Estimates for ideal, clean interfaces

CuPd(110) on MoSi2(101) (molybdenum disilicide structure)
functional: estimated r2SCAN+rVV10
remark: this method has passed no lab check, and failed one on pairs that react
work of separation: 3.94 J/m²

ZrMo2(111) (Fd-3m) on a Nb(110) (Im-3m) substrate
functional: estimated r2SCAN+rVV10
work of separation: 5.38 J/m²

La(111) on NbB(010) (CrB structure)
functional: estimated r2SCAN+rVV10
remark: this method has passed no lab check, and failed one on pairs that react
work of separation: 3.09 J/m²

Ta5Si3(110) (I4/mcm) on a Ta2Se3(10-1) (P2_1/m) substrate
functional: estimated r2SCAN+rVV10
work of separation: 1.81 J/m²

NiAl(110) on TiSi2(010) (C49 structure)
functional: estimated r2SCAN+rVV10
remark: this method has passed no lab check, and failed one on pairs that react
work of separation: 2.89 J/m²

Al(100) (Fm-3m) on a RuTe2(100) (Pa-3) substrate
functional: estimated r2SCAN+rVV10
remark: this method failed a lab check: work of separation
work of separation: 1.36 J/m²

Fm-3m YB12(110) on Pm-3m TiRe(110)
functional: estimated r2SCAN+rVV10
work of separation: 5.62 J/m²

P63/mmc C(0001) on P-3m1 SrMg2Sb2(0001)
functional: estimated r2SCAN+rVV10
remark: this method failed a lab check: work of separation
work of separation: 0.27 J/m²